Crystal & Symmetry & System & Theory & Result \\
\hline
Ra2Cu(PO4)2 & C2/m, #12 & at 300 K & ML-r²SCAN & isotopically pure lattice thermal conductivity 2.8 W/(m K) \\
FrAlO2 & I-42d, #122 & temperature: 300 & ML-r²SCAN & mean lattice thermal conductivity with one isotope of each element at 300 K by the Boltzmann equation in r2SCAN 2.5 W/(m K) \\
P2S3 (diphosphorus trisulfide) & P2_1/c, #14 & - & ML-r²SCAN+rVV10 & mean lattice thermal conductivity with one isotope of each element at 300 K by the Boltzmann equation in r2SCAN 4 W/(m K) \\
TaOsSb & F-43m, #216 & at 300 K & ML-r²SCAN & isotopically pure lattice thermal conductivity 29 W/(m K) \\
BaRaPtO4 & P-1, #2 & at 300 K & ML-r²SCAN & isotopically pure lattice thermal conductivity 1.5 W/(m K) \\
Zr2PtTeO6 & C2/c, #15 & at 300 K & ML-r²SCAN & isotopically pure lattice thermal conductivity 6 W/(m K) \\
Ga2MoO6 & P4_2/mnm, #136 & at 300 K & ML-r²SCAN & isotopically pure lattice thermal conductivity 5 W/(m K) \\
Ba2HfF8 & Cm, #8 & at 300 K & ML-r²SCAN & isotopically pure lattice thermal conductivity 1.1 W/(m K) \\
CdCO3 (cadmium carbonate) & R-3c, #167 & at 300 K & ML-r²SCAN & isotopically pure lattice thermal conductivity 4 W/(m K) \\
ordered AlAs0.8P0.2 & P2_1, #4 & at 300 K & ML-r²SCAN+rVV10 & isotopically pure lattice thermal conductivity 51 W/(m K) \\
BeZr6Cl12 & P-1 & at 300 K & ML-r²SCAN+rVV10 & isotopically pure lattice thermal conductivity 2.1 W/(m K) \\
YbGd9HN3Cl19 & P2_1, #4 & at 300 K & ML-r²SCAN & isotopically pure lattice thermal conductivity 0.7 W/(m K) \\
Sn2HgGe8Au2S16 & C2/m, #12 & - & ML-r²SCAN & mean lattice thermal conductivity with one isotope of each element at 300 K by the Boltzmann equation in r2SCAN 1.0 W/(m K) \\
Al6Ag3Sn2Au3Se12 & I-4, #82 & temperature: 300 & ML-r²SCAN+rVV10 & mean lattice thermal conductivity with one isotope of each element at 300 K by the Boltzmann equation in r2SCAN 0.30 W/(m K) \\
Pd2Sc2O7 & Fd-3m, #227 & - & ML-r²SCAN & mean lattice thermal conductivity with one isotope of each element at 300 K by the Boltzmann equation in r2SCAN 12 W/(m K) \\
Sb12GeO20 & I23, #197 & at 300 K & ML-r²SCAN & isotopically pure lattice thermal conductivity 1.0 W/(m K) \\